Estimates, from a fitted model

Columns: ML-estimated atomic volume [Å³]; ML-estimated enthalpy of formation ΔH_f [eV/at.]; ML-estimated Debye characteristic temperature [K]
YFe4: 15.08, -0.07, 360
Li3GaTb2O6: 11.71, -2.92, 460
LaMgAsS: 24.3, -1.69, 320
K2Co2O3: 17.37, -1.43, 290
KP2HO6: 13.33, -2.29, 360
CsCrSO6: 17.04, -1.83, 230
SrCaO2: 15.38, -3.18, 510
K2SrInF7: 16.81, -3.27, 290
AlH8Ag2NOF5: 9.81, -1.43, 290
K2FeBr2N2O12: 15.16, -0.70, 250
Sr4Ga2CoS6I4: 28.0, -1.59, 200
Nb2V2B3: 11.05, -0.74, 730
Tb3Rh13B2: 14.94, -0.54, 330
MgZn4B4H6C2O18: 9.49, -1.93, 460
P4C: 18.68, 0.15, 330
BaMgSiO4: 14.16, -3.34, 430
SmTlPd0.4Ge0.6: 23.5, -0.72, 200
Ni5W4Br2O12: 13.25, -1.58, 310
Mg5B3SbO12: 9.76, -2.78, 650
K2CdIn2S5: 26.7, -1.06, 210
RbWF6: 17.25, -2.83, 180
BaSn12Os4: 22.8, -0.16, 240
Dy3GaCoPdSe8: 22.5, -1.33, 230
Ba0.99Sr0.01PdSn3: 26.7, -0.68, 210
Ti0.1782Al0.9492Cu0.8551Ge0.0175: 14.06, -0.30, 460
YTe2H5O8: 11.83, -1.53, 300
cubic Cs2CoGe3O8 (P4_332): 17.06, -1.93, 310
AgTlF3 (I4/mmm): 16.37, -1.58, 160
Ge4PtYb: 19.25, -0.54, 240
AlSn2: 23.8, -0.05, 240
SrFRb0.4Bi1.6S3: 24.4, -1.52, 210
MgSi2F12: 12.35, -3.30, 380